Machine-learning estimates, not calculations

R-3m BaSiF6(11-20) on R-3m BaGeF6(11-20) by ML-predicted r2SCAN+rVV10 → work of separation W_sep 0.8 J m⁻²
Fm-3m Na2O(111) on P-1 Bi4O7(010) by ML-predicted r2SCAN+rVV10 → work of separation W_sep 1.3 J m⁻²
Pa-3 PdSb2(111) on I4/mmm MoSi2(001) by ML-predicted r2SCAN+rVV10 → work of separation W_sep 2.6 J m⁻²
NiSb2(010)/PtTe(0001) stack by ML-predicted r2SCAN+rVV10 → work of separation W_sep 0.6 J m⁻²
GaSb(111)A/Bi2Te2Se(0001) stack by ML-predicted r2SCAN+rVV10 → work of separation W_sep 0.4 J m⁻²
Ta3B2(111)/tetragonal GeO2(101) stack by ML-predicted r2SCAN+rVV10 (remark: this method failed a lab check: work of separation) → work of separation W_sep 4.3 J m⁻²
ScSb(100)/BaCu2O2(101) stack by ML-predicted r2SCAN+rVV10 (remark: this method failed a lab check: work of separation) → work of separation W_sep 0.7 J m⁻²
VIr3(100)/Ta2C(0001) stack by ML-predicted r2SCAN+rVV10 → work of separation W_sep 6.9 J m⁻²
InP(111)A/CaMg2As2(0001) stack by ML-predicted r2SCAN+rVV10 → work of separation W_sep 1 J m⁻²
monoclinic MoTe2(001)/CuTe(001) stack by ML-predicted r2SCAN+rVV10 → work of separation W_sep 0.3 J m⁻²
ZrGe(010)/Zr2Se(100) stack by ML-predicted r2SCAN+rVV10 → work of separation W_sep 1.8 J m⁻²
I4/mmm TiAl3(112) on P213 PdGa(110) by ML-predicted r2SCAN+rVV10 → work of separation W_sep 2.9 J m⁻²
SrY2O4(100)/RbLuS2(0001) stack by ML-predicted r2SCAN+rVV10 → work of separation W_sep 0.8 J m⁻²
MgAg(100)/NaF(100) stack by ML-predicted r2SCAN+rVV10 (remark: this method failed a lab check: work of separation) → work of separation W_sep 0.9 J m⁻²
YGe(010)/PrMg(100) stack by ML-predicted r2SCAN+rVV10 → work of separation W_sep 1.8 J m⁻²
Nb(110)/PbWO4(101) interface by ML-predicted r2SCAN+rVV10 (remark: this method failed a lab check: a work of adhesion's change between two substrates) → work of separation W_sep 1.1 J m⁻²